Surrogate-model predictions

Within surrogate r2SCAN+rVV10, V (110) deposited on MgB-terminated aluminium diboride-structured MgB2 (10−14) (remark: this method has passed no lab check, and failed one on pairs that react) is found to have a work of separation of 3.82 J/m².
Fm-3m PrN(100) on P-3m1 MgCl2(0001) was studied in surrogate r2SCAN+rVV10, where its work of separation equals 0.25 J/m².
Within surrogate r2SCAN+rVV10, the tetragonal BaTiO3 (100)/cubic Li2Te (111) interface is found to have a work of separation of 1.01 J/m².
Within surrogate r2SCAN+rVV10, the cubic GaAs (110)/orthorhombic LaInO3 (100) interface is found to have a work of separation of 1.35 J/m².
Pm-3m YZn(111) on P6/mmm YB2(10-11) was studied in surrogate r2SCAN+rVV10, where its work of separation equals 2.47 J/m².
Within surrogate r2SCAN+rVV10, the cubic Mo3Ga (100)/cubic SrTl (100) interface is found to have a work of separation of 2.44 J/m².
the monoclinic HgCdO2 (100)/monoclinic HfO2 (10-1) interface was studied in surrogate r2SCAN+rVV10, where its work of separation equals 1.46 J/m².
Within surrogate r2SCAN+rVV10, the hexagonal Ti5Si3 (10-10)/cubic NaH (100) interface (remark: this method failed a lab check: work of separation) is found to have a work of separation of 1.29 J/m².
the SiO2 (100) [I-42d]/rhombohedral ZnCO3 (10-14) interface was studied in surrogate r2SCAN+rVV10, where its work of separation equals 1.54 J/m².
the cubic TbMg (100)/cubic LiGa (111) interface was studied in surrogate r2SCAN+rVV10, where its work of separation equals 1.79 J/m².
C2/c Ta6S(10-1) on P-31m BaSb2O6(10-11) was studied in surrogate r2SCAN+rVV10 (remark: this method failed a lab check: work of separation), where its work of separation equals 3.66 J/m².
Within surrogate r2SCAN+rVV10, the orthorhombic Sb2Se3 (101)/cubic KTaO3 (110) interface is found to have a work of separation of 0.53 J/m².
Within surrogate r2SCAN+rVV10, the cubic FeCo (110)/tetragonal CuBSe2 (110) interface (remark: this method failed a lab check: work of separation) is found to have a work of separation of 2.02 J/m².
Within surrogate r2SCAN+rVV10, the hexagonal MoN (11-20)/hexagonal MoSe2 (0001) interface (remark: this method failed a lab check: work of separation) is found to have a work of separation of 1.19 J/m².
Within surrogate r2SCAN+rVV10, the cubic CoAl (110)/tetragonal CuAu (101) interface is found to have a work of separation of 3.07 J/m².
Fm-3m YSb(100) on Fm-3m ZrO2(111) was studied in surrogate r2SCAN+rVV10 (remark: this method failed a lab check: work of separation), where its work of separation equals 0.87 J/m².